Estimated by a model fitted to DFT

Calculations on Ag on Si's site next to interstitial Na in diamond cubic Si [Fd-3m] with ML-hybrid DFT (HSE06) yield a binding energy of the complex for Fermi level in the middle of the gap (positive if bound) of 0.57 eV.

With ML-estimated hybrid DFT (HSE06), we obtain for Si on Ga's site next to interstitial Fe in zinc-blende GaAs [F-43m] (remark: shallow levels aren't counted) an ε(2+/+) − Ev of 0.37 eV.

Calculations on Mn diffusing interstitially in zincblende gallium(III) antimonide (charge state +1) with surrogate DFT (r2SCAN) yield a migration barrier of 0.6 eV.

Calculations on the Cl_O–As_Be pair in wurtzite beryllium monoxide [P63mc, #186] with surrogate hybrid DFT (HSE06) yield a binding energy of the complex for (As_Be–Cl_O) (q = 0) formed from As_Be (q = -1) + Cl_O (q = +1) (positive if bound) of 1.86 eV.

Calculations on diffusion of the Te_Ge-V_Ge complex in diamond-cubic germanium (charge state -1) with surrogate DFT (r2SCAN) yield a migration barrier of 1.15 eV.

With ML-estimated DFT (r2SCAN), we obtain for diffusion of the O_Te-V_Te complex in zincblende zinc telluride (charge state 0) a migration barrier of 1.94 eV.

Calculations on the N_i–Sb_Si pair in 3C-carborundum with ML-predicted hybrid DFT (HSE06) yield a binding energy of the complex for (Sb_Si–N_i) (q = 0) formed from Sb_Si (q = +1) + N_i (q = -1) (positive if bound) of 0.5 eV.

Calculations on the Mn_Hf–Al_Hf pair in polar orthorhombic hafnium(IV) oxide [Pca21, #29] with surrogate hybrid DFT (HSE06) (remark: shallow levels aren't counted) yield an Ec − ε(-/2-) of 3.77 eV.

Calculations on the Fe_i–C_N pair in wurtzite gallium mononitride [P63mc, #186] with ML-predicted hybrid DFT (HSE06) yield a binding energy of the complex for (C_N–Fe_i) (q = 0) formed from C_N (q = -1) + Fe_i (q = +1) (positive if bound) of 0.94 eV.

Calculations on He diffusing interstitially in zincblende aluminium arsenide (charge state 0) with ML-predicted hybrid DFT (HSE06) yield a migration barrier of 0.81 eV.

With estimated hybrid DFT (HSE06), we obtain for H migration by the interstitial mechanism in GeO2 [P42/mnm] (rutile, charge -1) a migration barrier of 0.68 eV.

Calculations on the N_i–V_S pair in molybdenite (moly disulfide) [P63/mmc, #194] with surrogate hybrid DFT (HSE06) yield a binding energy of the complex for (V_S–N_i) (q = 0) formed from V_S (q = 0) + N_i (q = 0) (positive if bound) of 2.09 eV.

With ML-estimated hybrid DFT (HSE06), we obtain for the Ta_Ga–Ta_Ga pair in monoclinic gallium sesquioxide a binding energy of the complex for (Ta_Ga–Ta_Ga) (q = +1) formed from Ta_Ga (q = 0) + Ta_Ga (q = +1) (positive if bound) of 0.45 eV.

Calculations on La on Zn's site next to interstitial Cu in wurtzite ZnO [P63mc] with estimated hybrid DFT (HSE06) yield a binding energy of the complex for (La_Zn–Cu_i) (q = +2) formed from La_Zn (q = +1) + Cu_i (q = +1) (positive if bound) of -0.33 eV.

Calculations on Ag on Hf's site next to Ta on Hf's site in HfZrO4 [Pc] (an ordered alloy) with ML-predicted hybrid DFT (HSE06) yield a binding energy of the complex for (Ag_Hf–Ta_Hf) (q = +2) formed from Ag_Hf (q = +1) + Ta_Hf (q = +1) (positive if bound) of 0.08 eV.

Calculations on Pd diffusing interstitially in tetragonal zirconium(IV) oxide (charge state 0) with ML-predicted DFT (r2SCAN) yield a migration barrier of 1.32 eV.

With estimated hybrid DFT (HSE06), we obtain for the Cl_i–Ge_Al pair in w-aluminium nitride (remark: shallow levels aren't counted) an ε(+/0) − Ev of 2.61 eV.

With estimated hybrid DFT (HSE06), we obtain for the Cl_i–B_C pair in carbon [Fd-3m, #227] a binding energy of the complex for Fermi level at the valence band maximum (positive if bound) of 2.04 eV.

With ML-hybrid DFT (HSE06), we obtain for Sc on Hf's site next to interstitial K in HfSiO4 [I41/amd] a binding energy of the complex for neutral defects (positive if bound) of 7.12 eV.

With ML-estimated hybrid DFT (HSE06), we obtain for the N_i–Zn_Si pair in alpha-quartz silicon(IV) oxide [P3221, #154] a binding energy of the complex for (Zn_Si–N_i) (q = 0) formed from Zn_Si (q = -1) + N_i (q = +1) (positive if bound) of 3.16 eV.

With ML-predicted hybrid DFT (HSE06), we obtain for the Si_In–P_Ga pair in CuAu-type InGaAs2 (compositionally ordered alloy) (remark: shallow levels aren't counted) an ε(3+/2+) − Ev of 0.17 eV.

With ML-hybrid DFT (HSE06), we obtain for the vanadium interstitial paired with the H interstitial in β-trisilicon tetranitride (remark: shallow levels aren't counted) an ε(-/2-) − Ev of 5.49 eV.

With ML-predicted DFT (r2SCAN), we obtain for Co diffusing interstitially in anatase titanium(IV) oxide (charge state +1) a migration barrier of 0.77 eV.

With ML-estimated hybrid DFT (HSE06), we obtain for the N_i–Be_Al pair in α-aluminum(III) oxide a binding energy of the complex for (Be_Al–N_i) (q = +3) formed from Be_Al (q = +1) + N_i (q = +2) (positive if bound) of 1.52 eV.

Calculations on the V_La–C_La pair in hexagonal lanthanum sesquioxide [P-3m1, #164] with estimated hybrid DFT (HSE06) (remark: shallow levels aren't counted) yield an ε(6-/8-) − Ev of 4.79 eV.

Calculations on B on In's site next to Ba on Zn's site in InGaZnO4 [P2/m] (an ordered alloy) with ML-hybrid DFT (HSE06) yield a binding energy of the complex for (B_In–Ba_Zn) (q = +2) formed from B_In (q = +1) + Ba_Zn (q = +1) (positive if bound) of 1.01 eV.

Calculations on the Sn_In–Ca_In pair in zincblende indium monophosphide with ML-predicted hybrid DFT (HSE06) yield a binding energy of the complex for neutral defects (positive if bound) of 1.65 eV.

With surrogate hybrid DFT (HSE06), we obtain for Ag on W's site next to N on Se's site in 2H-WSe2 [P63/mmc] a binding energy of the complex for (Ag_W–N_Se) (q = -3) formed from Ag_W (q = -2) + N_Se (q = -1) (positive if bound) of -0.52 eV.

With surrogate DFT (r2SCAN), we obtain for diffusion of the Se_N-V_N complex in WC-type tantalum(III) nitride a migration barrier of 5.15 eV.

Calculations on Bi diffusing interstitially in rhombohedral lanthanum aluminium oxide (charge state +3) with estimated DFT (r2SCAN) yield a migration barrier of 1.71 eV.

With estimated DFT (r2SCAN), we obtain for diffusion of the Cl_O-V_O complex in bixbyite yttrium sesquioxide (charge state +3) a migration barrier of 1.7 eV.

With surrogate hybrid DFT (HSE06), we obtain for Sr on Ge's site next to a vacancy of Si in zinc-blende SiGe [F-43m] (an ordered alloy) (remark: shallow levels aren't counted) an Ec − ε(+/0) of 1.04 eV.